Neural-network predictions for materials that may not exist (not simulated directly).

mullite-type Al4Bi2O9, Al-site Ti
functional: ML-HSE06
remark: further charges may be stable
ε(0/-1) − E_v: 4.04 eV

BiY3O7 (No. 2), Y-site Zn
functional: ML-r²SCAN with HSE06 band edges
remark: further charges may be stable
ε(0/-1) − E_v: 1.24 eV

ZrO2 (Pca21), Eu on Zr's site
functional: ML-r²SCAN with HSE06 band edges
remark: further charges may be stable
ε(0/-1) − E_v: 1.51 eV

chalcopyrite SnZnSb2, Sb monovacancy
functional: ML-r²SCAN+rVV10 with HSE06 band edges
remark: further charges may be stable
ε(0/-1) − E_v: 0.08 eV

BiI3 (No. 162), I-site Se
functional: ML-r²SCAN+rVV10 with HSE06 band edges
remark: further charges may be stable
ε(0/-1) − E_v: 0.91 eV

wurtz-kesterite ZnAg2SiS4, Zn-site Au
functional: ML-r²SCAN with HSE06 band edges
remark: further charges may be stable
ε(0/-1) − E_v: 0.97 eV

CdAs2 (I4122), O on As's site
functional: ML-r²SCAN+rVV10 with HSE06 band edges
remark: further charges may be stable
ε(0/-1) − E_v: 0.87 eV

SnCo4VMg3F6 (No. 2), Co monovacancy
functional: ML-DD-RSH-CAM
remark: further charges may be stable
ε(0/-1) − E_v: 1.35 eV

PdZnSr3O6 (No. 167), H interstitial
functional: ML-HSE06
remark: further charges may be stable
ε(0/-1) − E_v: 2.69 eV

SrGeTeO6 (No. 149), O-site N
functional: ML-r²SCAN with HSE06 band edges
remark: further charges may be stable
ε(0/-1) − E_v: 3.16 eV

Zr2La2O7 (No. 12), Zr-site Nb
functional: ML-HSE06
remark: further charges may be stable
ε(0/-1) − E_v: 5.22 eV

AcCe2Cs3Se6 (No. 12), Se monovacancy
functional: ML-DD-RSH-CAM
remark: further charges may be stable
ε(0/-1) − E_v: 3.74 eV

Ag4P2S7 (No. 15), S-site N
functional: ML-HSE06
remark: further charges may be stable
ε(0/-1) − E_v: 0.30 eV

TiMgN2 (No. 166), Ti-site Fe
functional: ML-r²SCAN with HSE06 band edges
remark: further charges may be stable
ε(0/-1) − E_v: 0.59 eV

SnMgCu2Te4 (No. 121), Te-site N
functional: ML-HSE06
remark: further charges may be stable
ε(0/-1) − E_v: 0.04 eV

KSi2Se4 (No. 12), Se-site F
functional: ML-HSE06
remark: further charges may be stable
ε(0/-1) − E_v: 1.99 eV